Machine-learning estimates, not calculations

Pm-3n W(100)/P63/mmc Tb(10-10) junction
functional: surrogate r2SCAN+rVV10
W_sep: 3.9 J/m^2

Pnnm RuP2(001)/R-3m Bi2Te3(0001) junction
functional: surrogate r2SCAN+rVV10
W_sep: 0.9 J/m^2

P42/mnm IrO2(100)/P-3m1 Mg3Sb2(0001) junction
functional: surrogate r2SCAN+rVV10
remark: this method failed a lab check: work of separation
W_sep: 1.9 J/m^2

Cmcm BaZnOS(110)/Fm-3m KBr(110) junction
functional: surrogate r2SCAN+rVV10
W_sep: 0.7 J/m^2

Pm-3m CuAu3(100)/Fm-3m Cu(110) junction
functional: surrogate r2SCAN+rVV10
W_sep: 3.2 J/m^2

Fm-3m Fe3Al(111)/F-43m GaAs(111)A junction
functional: surrogate r2SCAN+rVV10
remark: this method failed a lab check: work of separation
W_sep: 2.7 J/m^2

Ba(110) on a B-terminated CuAl2-type W2B(001) substrate
functional: surrogate r2SCAN+rVV10
remark: this method has passed no lab check, and failed one on pairs that react
W_sep: 2.2 J/m^2

Pt(111) on a rock salt-type VC(110) substrate
functional: surrogate r2SCAN+rVV10
remark: this method has passed no lab check, and failed one on pairs that react
W_sep: 4.7 J/m^2

Fm-3m Cu(111)/Pnnm CuSe2(010) junction
functional: surrogate r2SCAN+rVV10
W_sep: 1.5 J/m^2

Pm-3m VRh3(100)/P42/mnm FeGa3(001) junction
functional: surrogate r2SCAN+rVV10
remark: this method failed a lab check: work of separation
W_sep: 4 J/m^2

Fm-3m TaC(100)/Pm-3m ZrRu(110) junction
functional: surrogate r2SCAN+rVV10
W_sep: 3.4 J/m^2

Pna21 MgGeN2(010)/Pnma CaSnO3(100) junction
functional: surrogate r2SCAN+rVV10
W_sep: 1.7 J/m^2

Pd(111) on a N-terminated TaN(10−12) (tungsten carbide type) substrate
functional: surrogate r2SCAN+rVV10
remark: this method has passed no lab check, and failed one on pairs that react
W_sep: 2.4 J/m^2

I-42d CuBS2(110)/Cmcm InI(111) junction
functional: surrogate r2SCAN+rVV10
W_sep: 0.3 J/m^2

F-43m InP(111)B on R-3 MgPdF6(0001)
functional: surrogate r2SCAN+rVV10
W_sep: 1.3 J/m^2

P6/mmm YCu5(0001) on Pm-3m ScPd3(111)
functional: surrogate r2SCAN+rVV10
W_sep: 3.7 J/m^2

Li(110) on a Sc-terminated aluminium diboride-type ScB2(0001) substrate
functional: surrogate r2SCAN+rVV10
remark: this method has passed no lab check, and failed one on pairs that react
W_sep: 1.6 J/m^2

I4/mmm WSi2(101)/Fm-3m Rb2O(111) junction
functional: surrogate r2SCAN+rVV10
remark: this method failed a lab check: work of separation
W_sep: 0.8 J/m^2

Im-3m Nb(110)/Pm-3m BaMoO3(110) junction
functional: surrogate r2SCAN+rVV10
W_sep: 2.6 J/m^2

Pm-3m CoAl(100)/Fm-3m NaBr(100) junction
functional: surrogate r2SCAN+rVV10
remark: this method failed a lab check: work of separation
W_sep: 1 J/m^2

Fm-3m Au(111) on Pm-3m LuPd(111)
functional: surrogate r2SCAN+rVV10
W_sep: 3.3 J/m^2

Ta(110) on B-ended NbB2(0001) (aluminium diboride structure)
functional: surrogate r2SCAN+rVV10
remark: this method has passed no lab check, and failed one on pairs that react
W_sep: 6.6 J/m^2

R-3m RbNdSe2(10-14)/P63mc BeO(11-20) junction
functional: surrogate r2SCAN+rVV10
W_sep: 0.5 J/m^2

I41md NbAs(001)/Pnma Ni2Si(101) junction
functional: surrogate r2SCAN+rVV10
W_sep: 4.5 J/m^2